| formula | symmetry | case | functional | remark | result |
|---|---|---|---|---|---|
| tetragonal Ag2ZnSnS4(103)/cubic CuI(110) interface | - | - | ML-r2SCAN+rVV10 | this method failed a lab check | W_sep 0.59 J/m² |
| monoclinic MgMnO(PO4) | C2/c | - | ML-r2SCAN+U | - | conduction-band effective mass 1.82 m₀ |
| Fm-3m Rh(100) on Pnma Co2Si(100) | - | - | ML-r2SCAN+rVV10 | this method failed a lab check | W_sep 5.24 J/m² |
| rhombohedral silver bismuth selenide (AgBiSe2) | R-3m | point defect H_i | ML-HSE06 hybrid DFT | further charges may be stable | (+/0) level relative to the valence band maximum 0.69 eV |
| (1 0 -1)-oriented monoclinic LiCd2AlS4 surface | P21 | - | ML-r2SCAN+rVV10 | - | IP 6.40 eV |
| film of cubic GeTe(100) on rhombohedral Ba2BiSbO6(01-12), lattice match 3 | - | - | ML-r2SCAN+rVV10 with HSE06 band edges | - | band offset VBM(film) − VBM(substrate) 1.57 eV |
| monoclinic Al5GaAuN7 | Cm | V_Al migration, ion charge: 3, path: the easiest | ML-r2SCAN on a learned potential's paths | - | migration energy barrier 2.01 eV |
| amorphous Si27.4Ti10.1O37.5N25 | - | - | ML-r2SCAN meta-GGA | a learned potential made the glass | estimated electronic band gap taking tail states into account 1.91 eV |
| Co3ZnAl2 | P4/mmm | - | ML-r2SCAN meta-GGA | - | formation energy from the elements -0.31 eV per atom |
| film of tetragonal AgInS2(101) on cubic ZnSe(110) | - | - | ML-r2SCAN+rVV10 with HSE06 band edges | - | band offset VBM(film) − VBM(substrate) -0.04 eV |
| MgZrN2 | I41/amd | Fe on Mg's site | ML-HSE06 hybrid DFT | further charges may be stable | (0/−) level relative to the valence band maximum 1.89 eV |
| (3 1 0)-oriented cubic Mo3Au surface | Pm-3n | - | ML-r2SCAN meta-GGA | - | work function Φ 4.42 eV |
| (11-20)-oriented rhombohedral CaYPt2 surface | R3 | - | ML-r2SCAN meta-GGA | - | work function Φ 3.23 eV |
| orthorhombic molybdenum trioxide (MoO3) | Pna21 | temp. 300 K | ML-r2SCAN meta-GGA | - | lattice thermal conductivity κl in the absence of isotopic disorder 4.7 W/mK |
| Si(111) contacted by TiB2, with interfacial Mg | - | - | ML-r2SCAN meta-GGA | - | interface energy 1.80 J/m² |
| (1 1 0)-oriented orthorhombic V2SiB2 surface | Cmmm | - | ML-r2SCAN meta-GGA | - | work function Φ 4.64 eV |
| rhombohedral SrZnGa2S5 | R-3c | - | ML-HSE06 hybrid DFT | - | estimated band gap 2.61 eV |
| K2Cd2TeO6 | C2/m | - | ML-HSE06 hybrid DFT | - | estimated band gap 3.38 eV |
| tetragonal Cs2ZnH4 | I4/mmm | - | ML-r2SCAN+rVV10 | - | estimated band gap 3.20 eV |
| interface of KTaO3 with BiInO3, pseudomorphic on BaTiO3(001) | - | - | an ML model of a dielectric-dependent hybrid + spin-orbit coupling | this method failed a lab check | band offset CBM(second layer) − CBM(first layer) 0.66 eV |
| tetragonal Ta9SbO25 | I-4 | point defect V_Ta, in the growth environment that most promotes this defect | ML-r2SCAN with HSE06 band edges | further charges may be stable | formation energy with the Fermi level at midgap 6.08 eV |
| Ca7CdB4N8 | P-1 | - | ML-r2SCAN meta-GGA | - | electrical resistivity at 300 K 45.5 micro-ohm cm |
| amorphous SiO2–HfO2 dielectric stack incorporating a layer of Dy–Lu–O with cation fractions of 50% Dy and 50% Lu | - | - | ML-r2SCAN meta-GGA | a learned potential made the glass; this method failed a lab check; the HfO2 is largely crystalline | shift in threshold voltage -0.309 V |
| CdSe(10-10) contacted by HfRu | - | - | ML-r2SCAN with HSE06 band edges | this method failed a lab check | Schottky barrier height for electrons -0.20 eV |
| (1 1 0)-oriented orthorhombic IrFeB surface | Fdd2 | - | ML-RPBE | - | O adsorption energy (RPBE) -0.25 eV |
| AgCoZnF6 | C2/c | - | ML-r2SCAN meta-GGA | - | hole mass 4.5 m₀ |
| Na3Li3Al7In7P16 | Cmmm | - | ML-r2SCAN meta-GGA | - | average linear thermal expansion coefficient at room temperature 10.6 ×10⁻⁶ K⁻¹ |
| SrZrSi5Se3S10 | P63 | - | ML-HSE06 hybrid DFT | - | estimated band gap 2.89 eV |
| LaOs2 on GaN(000-1) | - | - | ML-r2SCAN with HSE06 band edges | this method failed a lab check | Schottky barrier height for electrons 1.44 eV |
| monoclinic K2CrCeTe4 | P2/m | - | ML-r2SCAN+rVV10 | - | conduction-band effective mass 4.6 m₀ |
| BiCu4O3 | Cc | - | ML-r2SCAN meta-GGA | - | plasma energy ħω_p 1.70 eV |
| amorphous La52Si39Ti9 oxide | - | - | ML-HSE06 hybrid DFT | a learned potential made the glass | estimated electronic band gap taking tail states into account 5.12 eV |